Estimates for ideal, clean interfaces

At the surrogate r²SCAN+rVV10 level, P63/mmc CuAlO2(11-20) on Cmc21 Zn2PN3(100) shows a separation work of 1.65 J m-2.
At the surrogate r²SCAN+rVV10 level, Pca21 PtGeSe(010) on F-43m NbRuSb(100) shows a separation work of 2.24 J m-2.
According to surrogate r²SCAN+rVV10, AgInS<sub>2</sub> (110)/BeF<sub>2</sub> (01-11) has a separation work of 0.63 J m-2.
At the surrogate r²SCAN+rVV10 level, Mg<sub>2</sub>Si (110)/AgGaTe<sub>2</sub> (110) shows a separation work of 1.41 J m-2.